Rough figures, taken from calculations and perturbed at random

CdTe, complex of Ga on the Cd site and Ga on the Cd site by approximate HSE => transition level above valence band (+2/0) 1.33 eV
InGaZnO4 (space group P2/m), vacancy of Zn next to a vacancy of Zn, an ordered alloy by approximate HSE (remark: v_Zn–v_Zn(0) can rearrange into a lower defect; v_Zn–v_Zn can rearrange into a lower defect; the host may rearrange around v_Zn(+1); a lower state of v_Zn(+1) may be missing) => binding energy (positive if they attract) (v_Zn(-1) + v_Zn(+1) → v_Zn–v_Zn(0)) 1.83 eV
monoclinic Ga2O3, complex of Li on the Ga site and a missing O atom by approximate HSE => binding energy (positive if they attract) (Li_Ga(-2) + v_O(+2) → Li_Ga–v_O(0)) 2.46 eV
m-HfO2, complex of C on the O site and interstitial Cu by approximate HSE (remark: a level of C_O–Cu_i may be missing) => binding energy (positive if they attract) (Fermi level at mid-gap) 1.1 eV
C-type Y2O3, complex of F on the O site and N on the O site by approximate HSE => transition level below conduction band (0/-2) 0.18 eV
anatase TiO2 (space group I41/amd), complex of N on the O site and N on the O site by approximate HSE (remark: a level of N_O–N_O may be missing) => binding energy (positive if they attract) (N_O(-1) + N_O(+5) → N_O–N_O(+4)) 4.08 eV
BN (space group F-43m), Sb migration by the interstitial mechanism, zinc-blende, charge -1 by approximate HSE => migration barrier (in all three dimensions) 5.7 eV
HfSiO4 (space group I41/amd), F on O's site next to a vacancy of Si by approximate HSE (remark: F_O–v_Si(+1) can rearrange into a lower defect; the host may rearrange around F_O–v_Si(+1); the host may rearrange around F_O–v_Si(0); F_O–v_Si can rearrange into a lower defect) => transition level below conduction band (+1/0) 5.61 eV
zinc-blende GaAs (space group F-43m), Mg on Ga's site next to a vacancy of Ga by approximate HSE (remark: Mg_Ga–v_Ga can rearrange into a lower defect) => transition level above valence band (-2/-3) 0.59 eV
corundum Al2O3 (space group R-3c), migration of the K interstitial, q = +1 by approximate r²SCAN => migration barrier (within the (0 0 1) plane) 3.03 eV
4H-SiC, complex of Ga on the Si site and Ti on the Si site by approximate HSE => binding energy (positive if they attract) (between neutral defects) 0.34 eV
monoclinic ordered Hf0.5Zr0.5O2 (space group Pc), complex of C on the O site and Y on the Hf site, chemically ordered alloy by approximate HSE => binding energy (positive if they attract) (between neutral defects) 2.32 eV
α-quartz SiO2, complex of C on the Si site and F on the O site by approximate HSE (remark: the host may rearrange around F_O(0)) => binding energy (positive if they attract) (between neutral defects) 1.82 eV
zinc-blende Si0.5Ge0.5 (space group F-43m), complex of C on the Si site and Sb on the Si site, chemically ordered alloy by approximate HSE (remark: C_Si–Sb_Si(+1) can rearrange into a lower defect; C_Si(0) can rearrange into a lower defect) => binding energy (positive if they attract) (between neutral defects) 0.47 eV
GaN (space group P63mc), Ta migration by the interstitial mechanism, wurtzite, charge +3 by approximate r²SCAN (remark: In r2SCAN a form with the displaced host atom further from the guest, or the host further rearranged, lies up to 0.2 eV below the lowest compact form) => migration barrier (within the (0 0 1) plane) 1.8 eV
ZnO, complex of Na on the Zn site and Na on the Zn site by approximate HSE (remark: a level of Na_Zn may be missing) => binding energy (positive if they attract) (Na_Zn(-1) + Na_Zn(-1) → Na_Zn–Na_Zn(-2)) -0.25 eV
ZnTe, migration of the Br interstitial, q = +1 by approximate HSE (remark: The final single points moved r2SCAN's barrier by -0.15 eV, so it depends on the k-points, or on which electronic state a run finds) => migration barrier (in all three dimensions) 1.19 eV
AlN, complex of Li on the Al site and S on the N site by approximate HSE => binding energy (positive if they attract) (Li_Al(+1) + S_N(+1) → Li_Al–S_N(+2)) 0.64 eV
baddeleyite (ZrO2), complex of Hf on the Zr site and La on the Zr site by approximate HSE => binding energy (positive if they attract) (Fermi level at mid-gap) -0.12 eV
rhombohedral YOF (space group R-3m), v_Y-mediated Mg_Y diffusion, q = -4 by approximate HSE (remark: 1 of the search's elastic bands or relaxations gave no result, which could hide a lower path; The guest and the vacancy have formal charges of one sign, so they may repel, and be kept together only by the definition) => migration barrier (within the (0 0 1) plane) 2.64 eV
bixbyite In2O3 (space group Ia-3), complex of Ga on the In site and interstitial O by approximate HSE (remark: Ga_In–O_i(-2) is lower with its parts further apart; at or just beyond a band edge in HSE06) => transition level above valence band (0/-2) 2.54 eV
Si, complex of a substitutional Bi atom and interstitial Si by approximate HSE => binding energy (positive if they attract) (Bi_Si(+1) + Si_i(+2) → Bi_Si–Si_i(+3)) -0.79 eV
Y3Al5O12 (space group Ia-3d), S migration by the vacancy mechanism, garnet, on O's site, paired with a vacancy of O, charge +2 by approximate r²SCAN => migration barrier (in all three dimensions) 2.64 eV
GeO2 (space group P3121), F migration by the interstitial mechanism, α-quartz, charge -1 by approximate r²SCAN => migration barrier (along [0 0 1]) 0.07 eV